Rough figures, taken from calculations and perturbed at random

{"compound": "diamond cubic Si", "space_group": "Fd-3m", "system": "Al on Si's site next to interstitial Ni", "method": "approximate hybrid DFT (HSE06)", "binding energy (positive if they attract) (Al_Si(-1) + Ni_i(0) → Al_Si–Ni_i(-1)) [eV]": 0.56}
{"compound": "4H-carborundum", "system": "pair made of Mg incorporated on the Si sublattice and Sc incorporated on the Si sublattice", "method": "approximate hybrid DFT (HSE06)", "transition level above valence band (-2/-3) [eV]": 1.74}
{"compound": "theta-aluminium oxide", "system": "pair made of Mg incorporated on the Al sublattice and H at an interstitial site", "method": "approximate hybrid DFT (HSE06)", "binding energy (positive if they attract) (Mg_Al(-1) + H_i(+1) → Mg_Al–H_i(0)) [eV]": 0.5}
{"compound": "cubic diamond (carbon)", "system": "pair made of Be at a substitutional site and Mg at a substitutional site", "method": "approximate hybrid DFT (HSE06)", "binding energy (positive if they attract) (Be_C(-1) + Mg_C(+1) → Be_C–Mg_C(0)) [eV]": 6.57}
{"compound": "hexagonal gallium(III) nitride", "system": "pair made of Ge incorporated on the Ga sublattice and P incorporated on the N sublattice", "method": "approximate hybrid DFT (HSE06)", "binding energy (positive if they attract) (between neutral defects) [eV]": 0.3}
{"compound": "monoclinic HfO2", "space_group": "P21/c", "system": "Ba on Hf's site next to Sc on Hf's site", "method": "approximate hybrid DFT (HSE06)", "binding energy (positive if they attract) (Fermi level at the conduction band's bottom) [eV]": -0.14}
{"compound": "hexagonal lanthanum(III) oxide", "system": "pair made of Zr incorporated on the La sublattice and H at an interstitial site", "method": "approximate hybrid DFT (HSE06)", "binding energy (positive if they attract) (Zr_La(-1) + H_i(-1) → Zr_La–H_i(-2)) [eV]": 0.18}
{"compound": "β-trisilicon tetranitride", "space_group": "P6_3/m", "system": "pair made of C incorporated on the N sublattice and Mg incorporated on the Si sublattice", "method": "approximate hybrid DFT (HSE06)", "remark": "C_N–Mg_Si can rearrange into a lower defect", "transition level above valence band (+2/+1) [eV]": 0.79}
{"compound": "beta-gallia", "system": "pair made of C incorporated on the O sublattice and Ca incorporated on the Ga sublattice", "method": "approximate hybrid DFT (HSE06)", "remark": "the host may rearrange around C_O–Ca_Ga(+3); C_O–Ca_Ga(+3) may not be converged", "binding energy (positive if they attract) (C_O(+4) + Ca_Ga(-1) → C_O–Ca_Ga(+3)) [eV]": 1.06}
{"compound": "2H-tungsten(IV) selenide", "system": "pair made of Ta incorporated on the W sublattice and a vacant W site", "method": "approximate hybrid DFT (HSE06)", "transition level above valence band (0/-1) [eV]": 0.1}
{"compound": "Sc2O3", "space_group": "Ia-3", "system": "Sb migration by the interstitial mechanism, bixbyite, charge +5", "method": "approximate DFT (r2SCAN)", "remark": "r2SCAN's barrier changed by +0.54 eV from the smaller supercell to the larger, so it may not be converged in the cell's size", "migration barrier (in all three dimensions) [eV]": 3.28}
{"compound": "wurtzite aluminium nitride", "space_group": "P6_3mc", "system": "pair made of C incorporated on the N sublattice and Mg incorporated on the Al sublattice", "method": "approximate hybrid DFT (HSE06)", "binding energy (positive if they attract) (between neutral defects) [eV]": 1.48}
{"compound": "rhombohedral lanthanum aluminum oxide", "space_group": "R-3c", "system": "vacant La site", "method": "approximate hybrid DFT (HSE06)", "transition level above valence band (-2/-3) [eV]": 0.96}
{"compound": "monoclinic ZrO2", "space_group": "P21/c", "system": "Ge on Zr's site next to interstitial O", "method": "approximate hybrid DFT (HSE06)", "binding energy (positive if they attract) (Ge_Zr(-2) + O_i(-2) → Ge_Zr–O_i(-4)) [eV]": -0.15}
{"compound": "monoclinic indium gallium zinc oxide (InGaZnO4)", "space_group": "P2/m", "system": "pair made of F incorporated on the O sublattice and F incorporated on the O sublattice, an ordered alloy", "method": "approximate hybrid DFT (HSE06)", "binding energy (positive if they attract) (between neutral defects) [eV]": -0.67}
{"compound": "alpha-quartz silicon dioxide", "system": "pair made of Al incorporated on the Si sublattice and C incorporated on the Si sublattice", "method": "approximate hybrid DFT (HSE06)", "binding energy (positive if they attract) (Al_Si(0) + C_Si(0) → Al_Si–C_Si(0)) [eV]": 0.78}
{"compound": "rock-salt magnesia", "system": "interstitial Pt diffusion, net charge 0", "method": "approximate DFT (r2SCAN)", "migration barrier (in all three dimensions) [eV]": 0.91}
{"compound": "cubic calcium difluoride (CaF2)", "space_group": "Fm-3m", "system": "pair made of a vacant Ca site and a vacant Ca site", "method": "approximate hybrid DFT (HSE06)", "remark": "v_Ca–v_Ca(-3) may not be converged; v_Ca–v_Ca(-4) may not be converged", "transition level below conduction band (-3/-4) [eV]": 5.67}
{"compound": "zinc-blende indium(III) phosphide", "system": "pair made of Be incorporated on the In sublattice and Mg incorporated on the In sublattice", "method": "approximate hybrid DFT (HSE06)", "binding energy (positive if they attract) (Be_In(-1) + Mg_In(-1) → Be_In–Mg_In(-2)) [eV]": -0.7}
{"compound": "hafnon (hafnium orthosilicate)", "system": "pair made of La incorporated on the Hf sublattice and Si on the Hf site", "method": "approximate hybrid DFT (HSE06)", "transition level above valence band (-2/-3) [eV]": 5.47}
{"compound": "zinc-blende gallium(III) phosphide", "space_group": "F-43m", "system": "pair made of Cd incorporated on the Ga sublattice and a vacant P site", "method": "approximate hybrid DFT (HSE06)", "transition level above valence band (0/-1) [eV]": 1.69}
{"compound": "monoclinic ordered Hf0.5Zr0.5O2", "space_group": "Pc", "system": "pair made of C incorporated on the O sublattice and a vacant O site, an ordered alloy", "method": "approximate hybrid DFT (HSE06)", "remark": "the host may rearrange around C_O–v_O(+8); C_O–v_O(+8) may not be converged; the host may rearrange around C_O–v_O(+6); C_O–v_O(+6) may not be converged", "transition level above valence band (+8/+6) [eV]": 2.28}
{"compound": "zinc-blende ZnS", "system": "vacancy-mediated Ca diffusion on the Zn sublattice, doubly negative", "method": "approximate DFT (r2SCAN)", "remark": "The r2SCAN search in 216 sites also met a path whose top is at only about 1.3 eV", "migration barrier (in all three dimensions) [eV]": 1.16}